Please note that all values here are machine-learned estimates of the indicated method's results, not actual calculations or measurements. Some random noise has been added.

ML-predicted r2SCAN work of separation after relaxation for α-cristobalite-type SiO2(101) covered first with 4.9e14 atoms/cm² of S and then with Pt(111) (remark: not checked against measurements): 0.0 J/m2.
In this work, the relaxed work of separation (impurity left on the energetically preferred surface) for N-ended TaN(0001) (tungsten carbide structure) coated with CuZn(110), with 12.8 atoms of B per square nanometre at the boundary (remark: this method has passed no lab check, and failed one on pairs that react) at the ML-predicted r2SCAN+rVV10 level is 2.5 J/m².
Result for the interface between Ba(110) and TaN-ended Ta2N(10-11) (ε-Fe2N structure) containing 2.38 ML of N (remark: not checked against measurements), ML-predicted r2SCAN level, relaxed separation work: 1.9 J/m².
For an interface holding 11.4 atoms of C per square nanometre between Mo(110) and TaN(001) (rock salt structure) (remark: this method has passed no lab check, and failed one on pairs that react), ML-predicted r2SCAN+rVV10 gives the relaxed separation work (lower of the values for leaving the impurity on the film or on the substrate) as 3.49 J/m².
At the ML-predicted r2SCAN+rVV10 level, the work of adhesion (energy per area to part the interface into relaxed surfaces, leaving the impurity where the energy is lower) for the Mo(110)/LaOCl(001) (matlockite structure) junction incorporating O at 0.92 monolayer coverage (remark: this method failed a lab check: a work of adhesion's change between two substrates) is 0.62 J/m2.
The ML-predicted r2SCAN+rVV10 functional places the work of separation (relaxed, with the impurity staying on whichever surface gives the lower energy) for AgMg(110) on rhombohedral MoB2-type MoB2(10-14) with S at an areal density of 4.3 nm^-2 between them (remark: this method has passed no lab check, and failed one on pairs that react) at about 1.76 J/m2.
The table lists the ML-predicted r2SCAN+rVV10 relaxed interfacial work of separation for an interface holding 2.0e14 Mn atoms per square centimetre between In(101) and rock salt-type TiN(110) (remark: this method has passed no lab check, and failed one on pairs that react) as 1.97 J/m².
